Machine-learning estimates for materials that may not exist

* tetragonal Cs₂Li₂TeS (P4mm): ML-r²SCAN r²SCAN energy gap without spin-orbit interaction 2.70 eV
* tetragonal V₂NiRh₉ (P4/mmm): ML-r²SCAN lowest plasmon frequency 9.3 eV
* Ga3Te4I (C2): ML-r2SCAN+rVV10 shifted to the HSE06 gap predicted absorption onset energy minus bandgap 0.294 eV
* MnH10C8O12 (P-1): ML-r2SCAN+U shifted to the HSE06 gap long-wavelength refractive-index anisotropy 0.43